{"formula": "Fr2Sr3Al4Te4O22", "sg": "P-3", "xc": "ML-r²SCAN shifted to the HSE06 gap", "long-wavelength birefringence": 0.0211}
{"formula": "ZnGeAsP", "sg": "I212121", "xc": "ML-r²SCAN shifted to the HSE06 gap", "long-wavelength birefringence": 0.029}
{"formula": "Bi(SbF6)F2", "sg": "P21/m", "xc": "ML-r²SCAN shifted to the HSE06 gap with spin–orbit coupling", "long-wavelength birefringence": 0.033}
{"formula": "SrU(PO4)2", "sg": "Pnma", "xc": "ML-r²SCAN+U shifted to the HSE06 gap", "long-wavelength birefringence": 0.032}
{"formula": "Cs4Na3AgBr4O2", "sg": "I4/mmm", "xc": "ML-r²SCAN+rVV10 shifted to the HSE06 gap", "long-wavelength birefringence": 0.0189}
{"formula": "BaSiSnB12S6", "sg": "Pna21", "xc": "ML-r²SCAN shifted to the HSE06 gap with spin–orbit coupling", "long-wavelength birefringence": 0.100}
{"formula": "Na3Mo(CO3)(PO4)", "sg": "P21/m", "xc": "ML-r²SCAN+U shifted to the HSE06 gap", "long-wavelength birefringence": 0.129}
{"formula": "lanthanum tantalum oxide (LaTa3O9)", "sg": "C2221", "xc": "ML-r²SCAN shifted to the HSE06 gap", "long-wavelength birefringence": 0.059}
{"formula": "Ag4MgF6", "sg": "P4/mnc", "xc": "ML-r²SCAN shifted to the HSE06 gap", "long-wavelength birefringence": 0.0163}
{"formula": "tantalum pentafluoride (TaF5)", "sg": "Pmc21", "xc": "ML-r²SCAN+rVV10 shifted to the HSE06 gap", "long-wavelength birefringence": 0.037}
{"formula": "Nd2Te6Mo3O30", "sg": "P63/mmc", "xc": "ML-r²SCAN shifted to the HSE06 gap", "long-wavelength birefringence": 0.0246}
{"formula": "RbBiTeO", "sg": "R3m", "xc": "ML-r²SCAN shifted to the HSE06 gap with spin–orbit coupling", "long-wavelength birefringence": 0.74}
{"formula": "C4H7CdN3O6S", "sg": "P-1", "xc": "ML-r²SCAN+rVV10 shifted to the HSE06 gap", "long-wavelength birefringence": 0.216}
{"formula": "strontium sodium tungsten oxide (SrNaW2O8)", "sg": "P-1", "xc": "ML-r²SCAN shifted to the HSE06 gap", "long-wavelength birefringence": 0.139}
{"formula": "barium copper holmium oxide (Ba2Cu3HoO6)", "sg": "P4/mmm", "xc": "ML-r²SCAN shifted to the HSE06 gap", "long-wavelength birefringence": 0.27}
{"formula": "C11H16IClSORh", "sg": "P-1", "xc": "ML-r²SCAN+rVV10 shifted to the HSE06 gap", "long-wavelength birefringence": 0.235}